LiYF4(112) (scheelite type) with a Rh(111) overlayer / ML-r2SCAN+rVV10 with HSE06 band edges / electron Schottky barrier: 4.57 eV